These calculated values have been blurred a little, so none is exact.

As for a Σ27(552) grain boundary in Mo with its roomy atom taken out, the average segregation energy per defect with approximate r2SCAN comes out at about -0.15 eV.
The entry for GaP/Al0.625Ga0.375P on GaP(001) records the approximate HSE06+SOC valence-band offset (GaP minus Al₀.₆₂₅Ga₀.₃₇₅P) as about 0.5 eV.
Using approximate r2SCAN, we find that the segregation energy from bulk Si for O (interstitial) at the boundary between the Si₀.₅Ge₀.₅ layer and the underlying Si(110) (sheet concentration of 1.19×10¹⁴ atoms/cm²) (remark: the alloy is an ordered stand-in) is about -0.12 eV.
In the approximate PBE0 description of F on O's site next to Hf on Y's site in cubic Y2O3 (Ia-3), the (2-/-) defect level above the top of the valence band is 5.67 eV.
For the Mn–vacancy complex (Mn(Ga)–V(Ga)) in GaN, we find the approximate r2SCAN binding energy of the complex (positive means attraction) for (Mn(Ga)-V(Ga))• formed from Mn(Ga)• + V(Ga)× to be about 0.93 eV.
With exchange and correlation described by approximate HSE06, the energy of the highest-lying transition state in which the impurity atom moves for V(Y)-mediated In(Y) diffusion in Y₂O₃ (No. 206, bixbyite, q = -3) is 1.90 eV.
Property: conduction-band offset (ZrS₂ minus PtSe₂); system: a vertical zirconium disulfide/platinum diselenide heterostructure of monolayers; approximate r2SCAN+rVV10 with HSE06 band edges value: -0.82 eV.
The approximate r2SCAN impurity segregation energy (interface minus bulk In₀.₅Ga₀.₅P) for F as an interstitial at the interface of In0.5Al0.5P on In0.5Ga0.5P(001) (0.78×10¹⁴ per cm²) is about -0.59 eV.
With exchange and correlation described by approximate HSE06, the binding energy of the complex (positive means attraction) for neutral pair from neutral constituents for the O–vacancy complex (O(S)–V(Mo)) in molybdenite (MoS₂) (No. 194) is 0.9 eV.
The predicted shift in band alignment of GaAs with respect to germanium for GaAs on Ge(001) with C incorporated on Ge sites at the interface (sheet concentration of 1.55×10¹⁴ atoms/cm²), using approximate HSE06, is about 0.1 eV.
The predicted energy barrier for migration within the (0 0 1) plane for B diffusing interstitially in WS₂ (No. 194, bulk 2H, q = -1), using approximate HSE06, is about 2.07 eV.
Density functional theory with approximate HSE06 puts the metastable (2+/3+) defect level below the bottom of the conduction band for the C–vacancy complex (C(O)–V(O)) in beta-Ga₂O₃ (No. 12) at 2.7 eV.
For reference, the approximate r2SCAN energy for Ge-site substitution in the sixth atomic plane of Ge with respect to the main interfacial site for the Si₀.₅Ge₀.₅/Ge(001) heterojunction with an interfacial Ge or Si atom replaced by Ga (sheet concentration of 1.55×10¹⁴ atoms/cm²) (remark: the alloy is an ordered stand-in) is about -0.02 eV.
For YRh on GaN(000-1) (remark: this method failed its lab check), the hole barrier height expected from approximate r2SCAN with HSE06 band edges is 1.31 eV.
Applied to the rhombohedral bismuth telluride (0001)/trigonal GST(0001) interface, approximate r2SCAN+rVV10 with HSE06 band edges gives the valence-band offset (Bi₂Te₃ minus Ge₂Sb₂Te₅) as about -0.62 eV.
If you need the unrelaxed W_sep for Zr₃Pt on an a-HfO₂ substrate (remark: a learned potential made the glass), approximate r2SCAN gives 3.55 J m-2.
The predicted vacancy formation energy E_f for V(Ir)-mediated Ga(Ir) diffusion in Ir, using approximate r2SCAN, is about 1.45 eV.
